# A fitted model's guesses for known or invented materials (not calculations)

Compound, Space group, Functional, Estimated energy band gap [eV]
orthorhombic HfTaCo, "Fmmm, #69", ML-DFT-HSE06, 0.0
monoclinic NaHf2AlFe4Se10, "P2, #3", ML-DD-r2SCANH with spin-orbit coupling, 1.6
rhombohedral Ag3BiRu4O12, "R-3, #148", ML-DFT-HSE06, 0.8
Sc2TiB4O, R-3m, ML-DFT-HSE06, 0.0
monoclinic C6H4AuN2O10, "C2/c, #15", ML-DFT-HSE06, 2.7
orthorhombic Ba6Sc2Mo3O18, "Immm, #71", ML-DFT-HSE06, 3.1
monoclinic La7Zn8CuF39, "C2/c, #15", ML-PBE0, 5.7
orthorhombic RhIrO4, "Cmmm, #65", ML-DFT-HSE06, 0.0
monoclinic C6H19N4O7P, "P21, #4", ML-DFT-HSE06, 6.5
MnNb2CuOF15, Pmn21, ML-DFT-HSE06, 3.2
triclinic SbTeSe2, "P1, #1", ML-G0W0 with spin-orbit coupling, 0.9
rhombohedral MgGe7Te8, "R3m, #160", ML-DFT-HSE06, 0.8
Y6P3Se2S, C2/m, ML-DFT-HSE06, 0.0
triclinic Bi8GeSi7Se28, "P1, #1", ML-DFT-HSE06, 1.7
tetragonal Rb4TiTe4, "P42/nmc, #137", ML-DFT-HSE06, 2.4
monoclinic Y4Bi2LaInS12, "C2/c, #15", ML-DFT-HSE06, 2.4
monoclinic HfF4, "C2/c, #15", ML-DFT-HSE06, 8.4
monoclinic P10Pd3Ru3N6, "C2/m, #12", ML-DFT-HSE06, 0.1
BaCaTi2O6, Pmm2, ML-DFT-HSE06, 3.7
rhombohedral LiLuO2, "R-3m, #166", ML-DFT-HSE06, 5.9
ScLa3Ga6O12N2, P3m1, ML-DFT-HSE06, 3.7
trigonal LaSiZr, "P-3m1, #164", ML-DFT-HSE06, 0.0
C10H12N2NiO6S2, P-1, an ML model of an optimally tuned hybrid with spin-orbit coupling, 4.6
cubic Mg2Nb2O7, "Fd-3m, #227", ML-HSE06 with spin-orbit coupling, 3.1